Estimates, from a fitted model

compound | ML-estimated band gap energy [eV]
CsNdSe2: 2.95
GaAs0.1Sb0.9 (space group F-43m): 0.64
MgO6Sc2: 5.03
O0.97S0.03 (space group P3_221, #154): 3.88
DyTlNiSe3: 0.87
CaMg2S2.8Mo0.2O12: 4.31
N0.85Sn0.15: 3.68
Al0.5SiBi1.5O5 (space group Pnma, #62): 3.86
FOSm: 6.10
NiO0.75F0.25: 3.79
RbAsSrO4: 5.34
ScPdSb0.8Sn0.2: 0.25
GdKSe2: 3.10
Pd0.05Co0.95SbS: 0.46
Ni4OS6SbSr3: 0.81
SrAl0.21Sn0.79O3: 4.29